Estimated by a model fitted to DFT

At the ML-estimated r2SCAN+rVV10 level, orthorhombic LaCrO₃(100) with a fcc Ac(100) overlayer (remark: this method failed a lab check: work of separation) shows a W_sep of 1.89 J m-2.
According to ML-estimated r2SCAN+rVV10, tetragonal ZnSnAs₂(110) with a cubic KMgF₃(100) overlayer has a W_sep of 0.36 J m-2.
At the ML-estimated r2SCAN+rVV10 level, chalcopyrite-type CuPN₂(101) with a tetragonal MgH₂(100) overlayer shows a W_sep of 1.67 J m-2.
According to ML-estimated r2SCAN+rVV10, zinc-blende BeTe(100) with a tetragonal Zr₃Te(100) overlayer (remark: this method failed a lab check: work of separation) has a W_sep of 2 J m-2.
According to ML-estimated r2SCAN+rVV10, tetragonal Ni₂B(110) with an orthorhombic W₂C(101) overlayer has a W_sep of 4.89 J m-2.
At the ML-estimated r2SCAN+rVV10 level, the interface between Au(001) and HfSiO₄(101) (zircon type) (remark: this method failed a lab check: a work of adhesion's change between two substrates) shows a W_sep of 0.95 J m-2.
According to ML-estimated r2SCAN+rVV10, TiSi₂(010) (Fddd) with a fcc Pt(111) overlayer has a W_sep of 5.02 J m-2.
At the ML-estimated r2SCAN+rVV10 level, I-42d MgGeP2(101) on Fm-3m SrF2(110) shows a W_sep of 0.78 J m-2.